formula; space group; system; functional; result
amorphous Ta64Co30Mg6 oxide; -; -; an ML model of a learned potential; ρ 5.87 g/cm³
Ca-Pt-Zn compound CaPtZn2; No. 87; (101) surface; an ML model of the study of adsorption in HSE06 (starting from r2SCAN's structures); adsorption energy E_ads of CO calculated with the HSE06 hybrid functional -1.03 eV